Learned estimates of DFT results (not calculations)

When Ir(111) on La2SiO5(−101) is calculated with ML-r2SCAN+rVV10 with HSE06 band edges, the electron barrier is 3.49 eV.
When Ni(111) on BaWO4(101) is calculated with ML-r2SCAN+rVV10 with HSE06 band edges, the electron barrier is 2.50 eV.
We ran ML-r2SCAN+rVV10 with HSE06 band edges on Ni(001) on Sr2TiO4(001) and found that its electron barrier is 0.56 eV.
When Cu(111) on Sr-ended SrZrO3(010) (orthorhombic perovskite structure) is calculated with ML-r2SCAN+rVV10 with HSE06 band edges, the electron barrier is 2.11 eV.